amorphous Si17Ge7Te71Se5 | ML-r2SCAN+rVV10 (remark: a learned potential made the glass) | energy of formation from the elements: 0.02 eV/atom